ML-r2SCAN, quasi-harmonic to first order predicts that Al3AuSr2 (Fmmm, No. 69) has a r2SCAN-calculated average linear thermal expansivity at T = 300 K of 14.3 ppm/K.

ML-r2SCAN, quasi-harmonic to first order predicts that CuMg8Pd3Zn (I4/m, No. 87) has a r2SCAN-calculated average linear thermal expansivity at T = 300 K of 16.8 ppm/K.